At the ML-r²SCAN+rVV10 with HSE06 band edges level, a film of Pt (001) on ThO2 (111) shows a ΦBn of 3.2 eV.
According to ML-r²SCAN+rVV10 with HSE06 band edges, a film of Ag (111) on KBr (001) has a ΦBn of 2.4 eV.
According to ML-r²SCAN+rVV10 with HSE06 band edges, a film of Re (0001) on polar orthorhombic hafnia-structured HfO2 (100) has a ΦBn of 2.1 eV.
According to ML-r²SCAN+rVV10 with HSE06 band edges, Ba(110) on SrF2(111) (fluorite structure) has a ΦBn of 1.2 eV.
At the ML-r²SCAN+rVV10 with HSE06 band edges level, a film of Sn (100) on MgTiO3 (10−14) shows a ΦBn of 1.0 eV.
According to ML-r²SCAN+rVV10 with HSE06 band edges, a film of Au (111) on Nb2O5 (100) has a ΦBn of 0.5 eV.
At the ML-r²SCAN+rVV10 with HSE06 band edges level, Re(0001) on PbWO4(001) (scheelite structure) shows a ΦBn of 1.5 eV.
According to ML-r²SCAN+rVV10 with HSE06 band edges, a film of Tl (0001) on La2SiO5 (−101) has a ΦBn of 2.5 eV.
At the ML-r²SCAN+rVV10 with HSE06 band edges level, a film of Rh (001) on LiF (110) shows a ΦBn of 6.2 eV.
At the ML-r²SCAN+rVV10 with HSE06 band edges level, a film of Cu3Au (111) on tetragonal zirconia-structured ZrO2 (101) shows a ΦBn of 1.7 eV.
According to ML-r²SCAN+rVV10 with HSE06 band edges, a film of V (110) on BaO-terminated BaSnO3 (001) has a ΦBn of -0.7 eV.
According to ML-r²SCAN+rVV10 with HSE06 band edges, a film of Ag (111) on YTaO4 (010) has a ΦBn of 1.2 eV.